Estimates for ideal, clean interfaces

crystal & functional & remark & interfacial work of separation [J/m^2] \\
\hline
hexagonal TiB$_2$ (10$\bar{1}$1)/hexagonal ScTe (10$\bar{1}$0) interface & ML-estimated r2SCAN+rVV10 & - & 1.27 \\
orthorhombic NiGe (101)/cubic ZnS (111)B interface & ML-estimated r2SCAN+rVV10 & this method failed a lab check: work of separation & 1.21 \\
NiAs-type RhTe (10$\bar{1}$0)/orthorhombic GeS (100) interface & ML-estimated r2SCAN+rVV10 & this method failed a lab check: work of separation & 0.33 \\
Fm-3m Rh(100) on P6/mmm TaB2(10-12) & ML-estimated r2SCAN+rVV10 & - & 5.47 \\
orthorhombic Sc$_2$S$_3$ (001)/antiperovskite K$_3$OI (110) interface & ML-estimated r2SCAN+rVV10 & - & 1.08 \\
I4/mmm TaNi2(110) on F-43m GaSb(110) & ML-estimated r2SCAN+rVV10 & this method failed a lab check: work of separation & 2.22 \\
C2/m Ga2O3(100) on Pnma MoO3(100) & ML-estimated r2SCAN+rVV10 & - & 0.19 \\
hexagonal Ho (10$\bar{1}$0)/CsCl-type LiTl (110) interface & ML-estimated r2SCAN+rVV10 & - & 1.75 \\
C49 ZrSi$_2$ (010)/tetragonal Pd$_4$S (001) interface & ML-estimated r2SCAN+rVV10 & - & 4.85 \\
P63/mmc Dy(10-10) on I4/mmm Sr2ZnN2(001) & ML-estimated r2SCAN+rVV10 & this method failed a lab check: work of separation & 1.71 \\
hexagonal LaZn$_5$ (11$\bar{2}$1)/L10 NbIr (101) interface & ML-estimated r2SCAN+rVV10 & - & 3.11 \\
Fd-3m Pd13Te3(111) on Fddd RuAl2(001) & ML-estimated r2SCAN+rVV10 & this method failed a lab check: work of separation & 3.38 \\
monoclinic Ag$_2$SiS$_3$ (001)/cubic PbS (100) interface & ML-estimated r2SCAN+rVV10 & - & 0.43 \\
Cmcm LaRh(010) on P63/mmc TaS2(0001) & ML-estimated r2SCAN+rVV10 & - & 1.94 \\
Cmcm CrB(021) on Pnma Ca2Ge(100) & ML-estimated r2SCAN+rVV10 & this method failed a lab check: work of separation & 2.16 \\
C2/m HgCdO2(100) on I-42m Cu2CdSnTe4(101) & ML-estimated r2SCAN+rVV10 & - & 0.68 \\